Neither calculated nor measured, every value below is a machine-learned model's estimate of what the named method would find. Some random noise has been added.

Method: ML-predicted r2SCAN+rVV10; property: work of separation after relaxation; structure: the Au(001)/IrO2(110) (rutile structure) interface after the addition of F impurities at 8.8e14 cm⁻² (remark: this method has passed no lab check, and failed one on pairs that react); value: 2.2 J/m².
The ML-predicted r2SCAN+rVV10 number for the relaxed separation energy per unit area of a layer of Pd(001) on a substrate of tugarinovite-type MoO2(100) with 0.80 ML of Al sandwiched between them (remark: this method has passed no lab check, and failed one on pairs that react) is 2.44 J/m2.
ML-predicted r2SCAN work of separation (relaxed, with the impurity staying on whichever surface gives the lower energy) for Sn(100) in contact with delafossite-type PdCoO2(01-12) across an interface containing B at 6.8 atoms per nm² (remark: not checked against measurements): about 0.5 J/m².
For Sb(0001) on S-ended Ti2SC(0001) (211 MAX structure) with B at a coverage of 0.29 ML between them (remark: not checked against measurements), the work of separation (relaxed separated slabs minus the joined interface, per unit area, with the impurity on its preferred side) expected from ML-predicted r2SCAN is 0.2 J/m².
If you need the relaxed separation energy per unit area for the In(101)/fluorite-type CeO2(111) interface with 4.5e14 B atoms per square centimetre (remark: this method failed a lab check: a work of adhesion's change between two substrates), ML-predicted r2SCAN+rVV10 gives 1.0 J/m².
Going by ML-predicted r2SCAN, the relaxed film-substrate work of separation for In(101) bonded to aluminium diboride-type ScB2(10-11) with 1.3e15 B atoms per square centimetre in between (remark: not checked against measurements) should be about 1.1 J/m2.
The predicted interfacial work of separation for B-ended ZrB2(0001) (aluminium diboride structure) covered first with 1/3 ML of Ti and then with Cu(111) (remark: this method has passed no lab check, and failed one on pairs that react), using ML-predicted r2SCAN+rVV10, is about 4.09 J/m².
In this work, the relaxed adhesion energy (work per area to split the interface, minimized over which surface keeps the impurity) for the Pb(001)-on-N-ended Ti3AlN(001) (antiperovskite structure) interface carrying 11.1 atoms of C per square nanometre (remark: not checked against measurements) at the ML-predicted r2SCAN level is 0.6 J/m².
Estimated relaxed work of separation (cost per unit area of detaching the film, with the impurity on the more favourable face) for NiAl(110) in contact with rock salt-type HfN(001) across an interface containing F at a dose of 1.2e15 cm^-2 (remark: this method has passed no lab check, and failed one on pairs that react) (ML-predicted r2SCAN+rVV10): 0.7 J/m2.
The ML-predicted r2SCAN work of adhesion (energy per area to part the interface into relaxed surfaces, leaving the impurity where the energy is lower) for an interface holding 6.7 atoms of Si per square nanometre between K(110) and Ta-ended TaN(0001) (tungsten carbide structure) (remark: not checked against measurements) is about 1.3 J/m2.
Result for the TiN(001)/Ti-ended 211 MAX-type Ti2AlC(0001) interface after the addition of B at 0.45 monolayer coverage (remark: not checked against measurements), ML-predicted r2SCAN level, relaxed interfacial work of separation: 2.24 J/m².
We consider rock salt-type LiCl(001) covered first with 7.1e14 atoms/cm² of B and then with Cr(110) (remark: not checked against measurements), for which the ML-predicted r2SCAN work of separation (relaxed separated slabs minus the joined interface, per unit area, with the impurity on its preferred side) is about 0.1 J/m².
What does ML-predicted r2SCAN give for the film-substrate work of separation (including relaxation, with the impurity remaining on the surface where it is more stable) of an interface holding 1.38 ML of Al between Ba(110) and anti-CdI2-type Ta2C(01-11) (remark: not checked against measurements)? 1.8 J/m².
Our ML-predicted r2SCAN+rVV10 estimate of the work of separation after relaxation for TiSi-ended Mn5Si3-type Ti5Si3(0001) coated with Al(111), with 12.5 atoms/nm² of O at the boundary (remark: this method has passed no lab check, and failed one on pairs that react) is about 1.72 J/m².
